These calculated values have been blurred a little, so none is exact

crystal	symmetry	system	method	remark	result
2H-WS2	-	nearest-neighbor pair of oxygen replacing a sulfur atom and a N_S substitution	approximate HSE06	N_S–O_S(0) has its parts in two layers	fixed-charge binding energy for N_S(0) + O_S(0) → N_S–O_S(0) 0.43 eV
diamond cubic Si	Fd-3m	complex of substitutional In on the Si sublattice and a Cr atom at an interstitial site	approximate HSE06	-	binding energy when E_F lies at mid-gap 1.1 eV
α-Al2O3	R-3c	substitutional Si on the Al sublattice next to the O vacancy	approximate HSE06	Si_Al–v_O can rearrange into a lower defect	binding energy (positive if they attract) (Si_Al(+1) + v_O(+1) → Si_Al–v_O(+2)) -0.51 eV
HfZrO4	Pc	vacancy on the O site next to a V_Zr vacancy, an ordered alloy	approximate HSE06	the host may rearrange around v_O–v_Zr(+2); a lower state of v_O–v_Zr(+2) may be missing; v_Zr(0) can rearrange into a lower defect; the host may rearrange around v_Zr(0); v_Zr can rearrange into a lower defect	binding energy (positive if they attract) (v_O(+2) + v_Zr(0) → v_O–v_Zr(+2)) 1.55 eV
α-quartz SiO2	-	As on the Si sublattice as a nearest neighbour of a vacancy on the O sublattice	approximate HSE06	-	neutral-state association energy 2.59 eV
CuAu-I ordered InGaAs2	P-4m2	Si_Ga-Sn_In complex, an ordered alloy	approximate HSE06	-	binding energy evaluated at the valence band's top -0.32 eV
molybdenite (MoS2)	P63/mmc	one C atom in place of a host S atom in the first coordination shell of the Cl-on-S substitution	approximate HSE06	-	binding energy, neutral complex from neutral partners 0.57 eV
wurtzite AlN	-	Ca on Al's site next to Zn on Al's site	approximate HSE06	-	charge-conserving binding energy for Ca_Al(0) + Zn_Al(0) → Ca_Al–Zn_Al(0) 0.5 eV
zinc-blende ZnS	-	complex of a vacant S site and a H_i interstitial	approximate HSE06	-	binding energy of the pair in charge state +3 -0.71 eV
monoclinic ZrO2	P21/c	Ti on Zr's site next to a vacancy of O	approximate HSE06	-	stabilization energy of the pair in Ti_Zr(+1) + v_O(+2) → Ti_Zr–v_O(+3) 0.26 eV
anatase TiO2	-	N_O substitutional defect as a nearest neighbour of F substituting for O	approximate HSE06	F_O–N_O(+8) may not be converged; the host may rearrange around N_O(+7); N_O(+7) may not be converged	fixed-charge binding energy (q = +8) -1.62 eV
wurtzite GaN	-	As on N's site next to Li on Ga's site	approximate HSE06	As_N–Li_Ga can rearrange into a lower defect	binding energy (positive if they attract) (As_N(0) + Li_Ga(-2) → As_N–Li_Ga(-2)) 0.57 eV